Estimates, from a fitted model

# ML-estimated lattice thermal conductivity [W/(m K)]; ML-estimated shear modulus [GPa]
Ca0.0445Sr0.8455Fe4Ge12.02 [Im-3]: 2.16 56
Cs2PdSe2: 1.24 11
Cu0.89Ag0.11InTe2 [I-42d]: 2.93 19
Ca3GaSb3: 1.29 24
PrCd2Sb2: 1.83 23
InCu0.71Ag0.29Te2 [I-42d]: 2.13 18
Rb2Pt3Se4: 1.69 8
Ce3Rh4 [I-43d]: 2.60 25
Ca0.94Fe3.6Ni0.4Sb12.08: 1.45 50
MgNiGd: 3.11 25
MgCd2Sb2: 0.74 16
ZrCo0.85Fe0.15Sb: 8.6 79
CoErCuSe3: 1.84 27
Tl3S4: 0.74 9
ZrFe0.71SbIr0.29: 5.2 66
PtSi2: 18.2 70
DyTmP: 5.9 47
RuSi3: 8.9 100
Cs2InI5: 0.238 4.9
SrAgN: 3.00 35
Rb3Al2GaAs3P: 1.53 15
Sc5SnTe5: 3.44 33
Gd2Mn3Ga6S15: 2.34 25
LuNi0.8Co0.2Sb [F-43m]: 3.75 61
AlFeSb2: 5.6 42
Ba0.801In0.089Fe4Sb12.02: 1.73 53
MgCu2SnTe4: 2.79 18
Ca1.56Gd2.44Sn3: 2.25 32
AgCdInSe3 [F-43m]: 0.82 14
CuIn0.22Al0.78Te2: 4.11 23